Neural-network predictions for materials that may not exist (not calculations)

- amorphous zirconia covered by crystalline W3Ir: ML-r2SCAN (remark: a learned potential made the glass) ideal work of separation with unrelaxed surfaces 3.26 J/m²
- amorphous hafnium silicate covered by Au3Zr: ML-r2SCAN (remark: a learned potential made the glass) ideal work of separation with unrelaxed surfaces 1.05 J/m²
- amorphous hafnium oxide covered by BaCo: ML-r2SCAN (remark: a learned potential made the glass) ideal work of separation with unrelaxed surfaces 2.18 J/m²
- amorphous hafnium oxide covered by Ir3Bi: ML-r2SCAN (remark: a learned potential made the glass) ideal work of separation with unrelaxed surfaces 0.32 J/m²